Values estimated by a neural network for possibly hypothetical materials (not simulated directly)

ML-r2SCAN with HSE06's shift run on amorphous 77.5ZrO₂·17.8SrO·4.7La₂O₃ (remark: a learned potential made the glass; this method failed a lab check) finished: predicted E_g (Tauc) = 5.23 eV